Approximate values: calculated results with some random noise added.

If you need the segregation energy at the most favourable site for rhodium containing dissolved ruthenium at 550 kelvin, approximate r2SCAN gives 0.1 eV.
If approximate r2SCAN is used for Hg in hcp Co at 500 K, the resulting segregation energy at the most favourable site is -0.51 eV.
The approximate r2SCAN prediction for the segregation energy at the most favourable site of yttrium in hexagonal close-packed cobalt at 650 K is -1.02 eV.
Here the segregation energy at the most favourable site for iridium containing dissolved boron at 650 kelvin is given by approximate r2SCAN as -1.91 eV.
Approximate r2SCAN puts the segregation energy at the most favourable site for Ni in Au at 550 K at -0.04 eV.
For the segregation energy at the most favourable site of platinum containing dissolved zinc at 650 kelvin, approximate r2SCAN yields about -0.15 eV.
The segregation energy at the most favourable site that approximate r2SCAN assigns to tantalum containing dissolved zinc at 800 kelvin is about -0.66 eV.
Note on Pt in Ag at 450 K: segregation energy at the most favourable site with approximate r2SCAN is about 0.09 eV.
In this work, the segregation energy at the most favourable site for Rh in Ti at 800 K at the approximate r2SCAN level is about -0.4 eV.
According to approximate r2SCAN, the segregation energy at the most favourable site for C in Pd at 900 K equals -0.56 eV.
Method: approximate r2SCAN; property: segregation energy at the most favourable site; structure: Tc in Cu at 500 K; value: about -0.37 eV.
We consider iridium containing dissolved thallium at 500 kelvin, for which the approximate r2SCAN segregation energy at the most favourable site is -1.72 eV.
